Predictions of a model fitted to DFT for possibly hypothetical materials (not first-principles results)

| crystal | method | remark | result |
|---|---|---|---|
| 4H SiC(11-20)/InN(0001)A | ML-r2SCAN+rVV10 | this method failed a lab check | work of separation (WoS) 2.96 J m-2 |
| a-Al2O3 with a Ti3Sr metal gate | ML-r2SCAN | a learned potential made the glass; this method failed a lab check | eWF 3.22 eV |